Estimates, from a fitted model

# ML-estimated formation energy [eV/atom]; ML-estimated coefficient of thermal conductivity [W m⁻¹ K⁻¹]
Mn2Pt -0.39 33.2
NiS2O5 -1.30 3.82
Nd2Se5O13 -1.75 1.38
Bi4CdO7 -1.22 1.15
Li6Ni3O10Si2 -2.32 4.28
P3C2 0.46 16.0
Ge3Pt2 -0.38 20.0
Br4InRb -1.40 0.58
Sr2V 0.16 4.87
Mn2Si -0.33 9.2
BSiW -0.35 31.3
Mo3N4 -0.44 18.9
Sr5Fe2F16 -3.67 2.08
Hf2MgO6Sr -3.64 3.74
Ba3InPt5 -0.78 12.8
CaF6Ir (R-3) -2.59 1.74
InClCN2 -0.27 2.77
Mn2O5Tb2 -3.05 2.53
GeIn6Te10 -0.37 0.71
BrDy21Rb6Se34 -2.04 1.27
Ge2I2S -0.27 0.73
DyO6V2 -2.92 3.32
As3B6Na2O22Tm3 -2.66 2.71
NaRb2NdI6 -1.66 0.444
CCa12O18Pt2 -2.76 2.04
Hf5In2.15Sn0.85 -0.39 6.9
AlMo -0.28 35.6
terbium(III) hydride -0.63 6.2
Ba0.89Eu0.001ClI1.109 -2.46 0.85
BrHSn -0.36 1.54
O6RbRu2 -1.17 3.51
CrAs2 -0.22 6.4